Estimated by a model fitted to DFT

We ran ML-predicted r2SCAN+rVV10 on a P4/mmm BaNb<sub>4</sub>O<sub>6</sub>(100)/Fm-3m Cu(100) stack and found that its work of separation is 2.29 J m⁻².

When a Fd-3m C(110)/I4<sub>1</sub>/a SrMoO<sub>4</sub>(112) stack is calculated with ML-predicted r2SCAN+rVV10, the work of separation is 0.9 J m⁻².